Crystal; Space group; Case; Theory; Remark; Result
Zr(10-10) on an AgScO2(0001) substrate; -; -; ML-r2SCAN+rVV10; this method failed a lab check; work of separation 3.68 J/m²
ZnNb2; P4_2/mnm, tetragonal; neutral vacancy on the niobium sublattice, Nb-rich; ML-r2SCAN; -; defect formation energy 2.56 eV
Sr8Mg16Ni5O47; P3m1; -; ML-HSE06; -; predicted band gap 2.31 eV
Mg2Ba2O2TeSe; Pmmm, orthorhombic; -; ML-r2SCAN+rVV10; -; predicted band gap 2.06 eV
Be4B–3C-SiC(001) interface; -; -; ML-r2SCAN with HSE06 band edges; this method failed a lab check; electron barrier 0.20 eV
Al2MgC2; P-3m1, trigonal; scandium at the magnesium position; ML-r2SCAN with HSE06 band edges; further charges may be stable; transition level above valence band (+1/0) 2.04 eV
Ba3Mn3In3F20; Cc; -; ML-r2SCAN+U; -; hole mass 31.3 m_e
ordered Ba0.75Sr0.25TiO3; I4mm, tetragonal; oxygen vacancy (V_O) diffusion, ion charge: -2, path: the easiest; ML-r2SCAN on a learned potential's paths; -; migration barrier 0.56 eV
AlMnIr2; Fm-3m, cubic; neutral vacancy on the aluminum sublattice, Al-rich; ML-r2SCAN; -; defect formation energy 3.83 eV
Si7Ag14Hg7Te10Os4Se26; I4/m, tetragonal; -; ML-r2SCAN+rVV10; -; hole mass 1.66 m_e
GaIn3P4; P-43m; interstitial In; ML-HSE06; further charges may be stable; transition level above valence band (+1/0) 1.58 eV
SrN2Bi; Cm; -; ML-r2SCAN+rVV10; -; plasma frequency 2.27 eV